Estimates from a network trained on simulations for real and hypothetical materials.

Dy (10-11)/Ba2TiSi2O8 (110) junction by ML-r²SCAN+rVV10 (remark: this method failed a lab check) => interface separation energy 1.87 J/m^2
TiN (100)/PdSe2 (001) junction by ML-r²SCAN+rVV10 (remark: this method failed a lab check) => interface separation energy 0.99 J/m^2
Mo2N (101)/ZnAs (100) junction by ML-r²SCAN+rVV10 (remark: this method failed a lab check) => interface separation energy 3.12 J/m^2
InGaAs2 (100) [zincblende (110)]/hexagonal MoS2 (0001) junction by ML-r²SCAN+rVV10 (remark: this method failed a lab check) => interface separation energy 0.27 J/m^2
P42/mnm MoO2(100) on P4/nmm BiOCl(001) by ML-r²SCAN+rVV10 (remark: this method failed a lab check) => interface separation energy 0.15 J/m^2
Y2BiO2 (103)/PbS (100) junction by ML-r²SCAN+rVV10 (remark: this method failed a lab check) => interface separation energy 0.86 J/m^2
hexagonal Si3N4 (10-10)/cubic PbTiO3 (100) junction, fit 2 by ML-r²SCAN+rVV10 (remark: this method failed a lab check) => interface separation energy 2.51 J/m^2
BeSe (110)/ScNbO4 (010) junction by ML-r²SCAN+rVV10 (remark: this method failed a lab check) => interface separation energy 0.86 J/m^2
Ca3PN (110)/K2MgH4 (001) junction by ML-r²SCAN+rVV10 (remark: this method failed a lab check) => interface separation energy 0.50 J/m^2
NaBr (100)/Ag3PO4 (100) junction by ML-r²SCAN+rVV10 (remark: this method failed a lab check) => interface separation energy 0.66 J/m^2
Pm-3m MgAu(111) on P213 CoSi(110) by ML-r²SCAN+rVV10 (remark: this method failed a lab check) => interface separation energy 2.26 J/m^2
VB2 (10-11)/PdSb2 (111) junction by ML-r²SCAN+rVV10 (remark: this method failed a lab check) => interface separation energy 2.04 J/m^2
R3m Sb2TeSe2(0001) on I4/mmm K2UO4(001) by ML-r²SCAN+rVV10 (remark: this method failed a lab check) => interface separation energy 0.26 J/m^2
rhombohedral MoS2 (0001)/KMgH3 (110) junction by ML-r²SCAN+rVV10 (remark: this method failed a lab check) => interface separation energy 0.26 J/m^2
Ta2Ni (101)/CsF (110) junction by ML-r²SCAN+rVV10 (remark: this method failed a lab check) => interface separation energy 1.10 J/m^2
HfH2 (101)/PbSe (100) junction by ML-r²SCAN+rVV10 (remark: this method failed a lab check) => interface separation energy 1.10 J/m^2